To the reader: each result here is what a machine-learned model estimates the named functional would give, not a calculation or measurement. Some random noise has been added.

With the ML-predicted HSE06 functional, the complex binding energy (sum of the two neutral formation energies minus that of the neutral pair) for zinc-blende ZnSe containing one Mo atom in place of a host Zn atom and a single Al interstitial as nearest neighbours works out to 2.1 eV.
The ML-predicted r2SCAN result for the work of separation (relaxed separated slabs minus the joined interface, per unit area, with the impurity on its preferred side) of Sn(100) on B-ended ScB2(0001) (aluminium diboride structure) with 3.6 atoms/nm² of O trapped beneath the film (remark: not checked against measurements) is 1.2 J/m2.
Going by ML-predicted r2SCAN, the relaxed work of separation for a film of Rh(001) on LaScO3(100) (orthorhombic perovskite structure) with H at 0.50 monolayer coverage at the interface (remark: not checked against measurements) should be about 1.0 J/m2.
Turning to an extra Zr atom between lattice sites at the CoSi (FeSi type)/Ge(001) interface (remark: an idealized interface), the ML-predicted r2SCAN energy of segregation (dopant at the optimal interface site minus dopant in the semiconductor) amounts to about -3.2 eV.
The entry for Be on the Si sublattice at the boundary between Si(110) and a film of Rh2Si (remark: an idealized interface) records the ML-predicted r2SCAN interface segregation energy (lowest-energy interface site minus semiconductor bulk site) as -2.3 eV.
If ML-predicted r2SCAN+rVV10 is used for W(110) in contact with Ga2O3(100) (β-gallia structure) across an interface containing 4.3 atoms of Cl per square nanometre (remark: this method failed a lab check: a work of adhesion's change between two substrates), the resulting film-substrate work of separation (including relaxation, with the impurity remaining on the surface where it is more stable) is 0.12 J/m².
Our ML-predicted r2SCAN+rVV10 estimate of the relaxed film-substrate work of separation for Al(111) on N-ended antiperovskite-type Ti3AlN(001) with 11.9 atoms of C per square nanometre where the two meet (remark: this method has passed no lab check, and failed one on pairs that react) is 1.5 J/m².
For a system consisting of Sc(0001) in contact with ζ-Fe2N-type W2C(111) across an interface containing 1/3 ML of H (remark: this method has passed no lab check, and failed one on pairs that react), the ML-predicted r2SCAN+rVV10 work of adhesion (energy per area to part the interface into relaxed surfaces, leaving the impurity where the energy is lower) is about 3.68 J/m².
